Estimates, from a fitted model

Columns: ML-estimated Young's modulus [GPa]; ML-estimated bulk modulus [GPa]
Mg0.3Mn0.7N0.994, 213 149
Fe3.7Ge0.3N0.95, 178 164
Mg1.9Zn0.1Si, 104 55
Nb2Si2O, 268 189
Ti0.96Hf0.04N, 461 302
AlHf6GeC4, 295 179
Ta3.95Ti4.05O0.02, 88 141
Mg4Zn2N, 103 70